Cs3SiSe3 [Cmc21], Se vacancy by ML-HSE06 (remark: further charges may be stable) -> transition level above valence band (0/-1) 2.88 eV
cubic BaTaF7 [Pa-3], Mo atom occupying a Ta lattice site by ML-DD-RSH-CAM (remark: further charges may be stable) -> transition level above valence band (0/-1) 7.05 eV
tetragonal AgMg2InS4 [I-42m], P atom occupying a S lattice site by ML-HSE06 (remark: further charges may be stable) -> transition level above valence band (0/-1) 1.41 eV
Ag3TaS4 [P-43m], Ti on Ta's site by ML-DD-RSH-CAM (remark: further charges may be stable) -> transition level above valence band (0/-1) 0.76 eV
monoclinic Ca3B2S6 [C2/c], Be atom occupying a B lattice site by ML-r2SCAN with HSE06 band edges (remark: further charges may be stable) -> transition level above valence band (0/-1) 0.69 eV
orthorhombic Te2SO7 [Pmn2_1], vanadium atom occupying a Te lattice site by ML-r2SCAN+rVV10 with HSE06 band edges (remark: further charges may be stable) -> transition level above valence band (0/-1) 2.38 eV
LiH [Fm-3m], H vacancy by ML-r2SCAN with HSE06 band edges (remark: further charges may be stable) -> transition level above valence band (0/-1) 3.82 eV
tetragonal Al2SiSe [I-42d], Si monovacancy by ML-r2SCAN with HSE06 band edges (remark: further charges may be stable) -> transition level above valence band (0/-1) 1.15 eV
orthorhombic CsLa(CO3)2 [I2_12_12_1], Ni atom occupying an O lattice site by ML-r2SCAN with HSE06 band edges (remark: further charges may be stable) -> transition level above valence band (0/-1) 4.16 eV
orthorhombic BaCa3P5 [Imm2], Si atom occupying a P lattice site by ML-HSE06 (remark: further charges may be stable) -> transition level above valence band (0/-1) 0.55 eV
Al2Mo3O12 [Pbcn], Nb on Mo's site by ML-DD-RSH-CAM (remark: further charges may be stable) -> transition level above valence band (0/-1) 3.09 eV
cubic Sc2GeSe4 [Fd-3m], Zn atom occupying a Sc lattice site by ML-r2SCAN+rVV10 with HSE06 band edges (remark: further charges may be stable) -> transition level above valence band (0/-1) 0.00 eV
Y2Mo3O12 [Pba2], interstitial H by ML-r2SCAN with HSE06 band edges (remark: further charges may be stable) -> transition level above valence band (0/-1) 4.74 eV
orthorhombic YBO2Se [Cmc2_1], N atom occupying an O lattice site by ML-DD-RSH-CAM (remark: further charges may be stable) -> transition level above valence band (0/-1) 0.76 eV
orthorhombic magnesium orthosilicate (Mg2SiO4) [Cmc2_1], Zn atom occupying a Si lattice site by ML-HSE06 (remark: further charges may be stable) -> transition level above valence band (0/-1) 0.80 eV
Be2Sn2As3P [C2], Cr on Sn's site by ML-HSE06 (remark: further charges may be stable) -> transition level above valence band (0/-1) 0.43 eV
tetragonal ordered BeTe0.5Se0.5 [I-42d], As atom occupying a Se lattice site by ML-r2SCAN with HSE06 band edges (remark: further charges may be stable) -> transition level above valence band (0/-1) 0.66 eV
monoclinic Ag2ZnGeSe4 [P2_1/c], antisite Zn on the Ge sublattice by ML-r2SCAN with HSE06 band edges (remark: further charges may be stable) -> transition level above valence band (0/-1) 0.33 eV
tetragonal CuBSe2 [I-42d], Br atom occupying a Se lattice site by ML-HSE06 (remark: further charges may be stable) -> transition level above valence band (0/-1) 1.83 eV
monoclinic ordered Ge0.4375Si0.5625 [Pm], N atom occupying a Ge lattice site by ML-r2SCAN with HSE06 band edges (remark: further charges may be stable) -> transition level above valence band (0/-1) 0.55 eV
tetragonal ordered MgSn0.5Ge0.5P2 [I-4], Al atom occupying a Ge lattice site by ML-r2SCAN with HSE06 band edges (remark: further charges may be stable) -> transition level above valence band (0/-1) 0.15 eV
InP [F-43m], Ga on P's site by ML-HSE06 (remark: further charges may be stable) -> transition level above valence band (0/-1) 0.75 eV
RbC4N5 [P21/c], Si on N's site by ML-HSE06 (remark: further charges may be stable) -> transition level above valence band (0/-1) 3.33 eV
trigonal zirconium disulfide (ZrS2) [P-3m1], Nb atom occupying a Zr lattice site by ML-HSE06 (remark: further charges may be stable) -> transition level above valence band (0/-1) 1.47 eV
monoclinic FrAgCu2Se2 [C2/m], B atom occupying a Fr lattice site by ML-HSE06 (remark: further charges may be stable) -> transition level above valence band (0/-1) 1.63 eV
rhombohedral ZnGa4As4S [R3m], antisite As on the S sublattice by ML-HSE06 (remark: further charges may be stable) -> transition level above valence band (0/-1) 0.01 eV
AlSiSe3 [P-31m], P on Se's site by ML-HSE06 (remark: further charges may be stable) -> transition level above valence band (0/-1) 0.94 eV
hexagonal gallium telluride (GaTe) [P-6m2], Cl atom occupying a Te lattice site by ML-HSE06 (remark: further charges may be stable) -> transition level above valence band (0/-1) 0.64 eV
tetragonal ordered Mg0.4Cd0.2Zn0.4Te [I-4m2], Ni atom occupying a Zn lattice site by ML-HSE06 (remark: further charges may be stable) -> transition level above valence band (0/-1) 1.37 eV
Ca3InP3 [Pnma], interstitial P by ML-r2SCAN with HSE06 band edges (remark: further charges may be stable) -> transition level above valence band (0/-1) 0.78 eV
monoclinic BaBi2O4 [C2/m], interstitial O by ML-HSE06 (remark: further charges may be stable) -> transition level above valence band (0/-1) 1.90 eV
tetragonal AgMg2AlSe4 [I-42m], As atom occupying a Se lattice site by ML-HSE06 (remark: further charges may be stable) -> transition level above valence band (0/-1) 1.33 eV